Compound, Theory, Remark, Formation energy per atom (E_form) [eV atom⁻¹]
"melt-quenched amorphous Mg–Si–Ge–O (25.5 at.% Mg, 9.6 at.% Si, 6.7 at.% Ge and 58.2 at.% O)", ML-r2SCAN+rVV10, a learned potential made the glass, -2.74
"melt-quenched amorphous Zn–Ge–Mg–O (19.7 at.% Zn, 16.3 at.% Ge, 5.9 at.% Mg and 58.2 at.% O)", ML-r2SCAN+rVV10, a learned potential made the glass, -1.84